Estimated by a model fitted to DFT

With estimated r2SCAN, we obtain for mobile interstitial Co [+1] in 3C-SiC a kinetic barrier to long-range diffusion of 2.77 eV.
Calculations on N_i(+1) in tetragonal SrTiO3 with estimated HSE06 yield a migration enthalpy of 1.47 eV.
With ML-predicted r2SCAN, we obtain for the interstitial Mo atom, q = +4 in α-Al2O3 a hopping barrier for long-range diffusion of 4.11 eV.
With ML-estimated HSE06, we obtain for the -2 state of vacancy-assisted Si on Zn sites (with V_Zn) in ZnO (wurtzite) a kinetic barrier to long-range diffusion of 1.89 eV.
Calculations on interstitial Ge atoms carrying total charge +1 in Si2N2O (orthorhombic) with estimated r2SCAN yield a migration energy of 0.7 eV.
With surrogate r2SCAN, we obtain for mobile interstitial Mo [+2] in ZnS (F-43m) (zinc-blende) an activation energy for migration of 1.02 eV.
With ML-predicted r2SCAN, we obtain for the Al_Zr-V_Zr pair with charge -5 in monoclinic ZrO2 a long-range migration barrier of 2.25 eV.
With ML-estimated HSE06, we obtain for vacancy-mediated P diffusion in HfO2 (Pca21) (polar orthorhombic, on O's site, paired with a vacancy of O, charge -1) a hopping barrier for long-range diffusion of 2.97 eV.
With ML-estimated HSE06, we obtain for the +1 state of Na_i in MgO (rock-salt) an activation energy for migration of 1.27 eV.
Calculations on the -1 state of Zn-site Fe with an adjacent Zn vacancy in zinc-blende ZnSe with ML-estimated r2SCAN yield a hopping barrier for long-range diffusion of 1.37 eV.
Calculations on vanadium migration by the vacancy mechanism in TiN (Fm-3m) (rock-salt, on N's site, paired with a vacancy of N) with ML-r2SCAN yield a migration barrier of 3.74 eV.
Calculations on the interstitial Ni atom in the +1 charge state in bulk 2H-WSe2 with ML-r2SCAN yield a diffusion barrier of 0.88 eV.
With estimated r2SCAN, we obtain for Be interstitial in the +2 charge state in BAs (F-43m) (zinc-blende) a migration enthalpy of 1.14 eV.
Calculations on the +2 state of mobile interstitial Pt in MoS2 (bulk 2H) with ML-estimated HSE06 yield a diffusion barrier of 1.28 eV.
Calculations on the interstitial Co atom in charge state +2 in GeO2 (rutile) with estimated HSE06 yield a diffusion barrier of 0.42 eV.
With surrogate r2SCAN, we obtain for vacancy-mediated Li diffusion in CoSi2 (Fm-3m) (fluorite-type, on Co's site, paired with a vacancy of Co) a migration energy of 2.68 eV.
Calculations on substitutional Sr on the Ga sublattice diffusing with a Ga vacancy in charge state -4 in GaAs (F-43m) (zinc-blende) with surrogate r2SCAN yield a migration barrier of 2.37 eV.
Calculations on Be(Ga) diffusing via V(Ga) in charge state -4 in GaP (F-43m) (zinc-blende) with surrogate r2SCAN yield a diffusion barrier of 2.08 eV.
Calculations on Ni on the Al site paired with a Al vacancy in Al (Fm-3m) (fcc) with ML-predicted r2SCAN yield a migration enthalpy of 0.9 eV.
Calculations on substitutional Cl on the O sublattice diffusing with a O vacancy with charge +3 in La2O3 (P-3m1) (hexagonal) with ML-predicted HSE06 yield a migration barrier of 1.37 eV.
Calculations on interstitial Sn diffusion in YF3 (Pnma) (orthorhombic, charge 0) with ML-estimated r2SCAN yield a migration energy of 0.75 eV.
Calculations on hafnium migration by the interstitial mechanism in CdTe (F-43m) (zinc-blende, charge +2) with ML-HSE06 yield an energy barrier for diffusion (excluding formation) of 1.24 eV.
With ML-r2SCAN, we obtain for La on C moving with a neighbouring V_C in TaC (Fm-3m) (rock-salt) an energy barrier for diffusion (excluding formation) of 4.44 eV.
Calculations on the Mn interstitial [+2] in HfSiO4 (zircon-type) with ML-estimated HSE06 yield a migration enthalpy of 0.46 eV.